formula & method & remark & predicted Tauc gap energy E$_T$ [eV] \\
\hline
amorphous Ti10Se39S51 & ML-r²SCAN with HSE06's shift & a learned potential made the glass; this method failed a lab check & 1.6 \\
a-As-Te-Ga (48 at.% Te and 3 at.% Ga, balance As) & ML-r²SCAN with HSE06's shift & a learned potential made the glass; this method failed a lab check & 0.7 \\
amorphous zinc gallium tungsten oxide (Zn$_{0.69}$Ga$_{0.18}$W$_{0.13}$O$_{1.35}$) & ML-r²SCAN with HSE06's shift & a learned potential made the glass; this method failed a lab check & 3.4 \\
amorphous silicon zirconium aluminum sodium oxide (Si$_{0.51}$Zr$_{0.29}$Al$_{0.14}$Na$_{0.06}$O$_{1.84}$) & ML-r²SCAN with HSE06's shift & a learned potential made the glass; this method failed a lab check & 5.8 \\